Predictions of a model fitted to DFT for known or invented materials (not calculations).

[ML-r²SCAN] CaGd4Bi4O13 in P1: electronic dielectric constant = 4.68
[ML-r2SCAN with HSE06 band edges] monoclinic CaGa₂O₄, chlorine dopant on an oxygen site (Cl_O) (remark: further charges may be stable): (0/-1) level relative to the valence band maximum = 4.23 eV
[ML-r2SCAN+rVV10] amorphous Zr46Ga45W9 oxide (remark: a learned potential made the glass): modulus of elasticity = 109 GPa
[ML-r2SCAN+rVV10] AlInGa2IO9 in P-1: formation energy from the elements = -1.79 eV atom⁻¹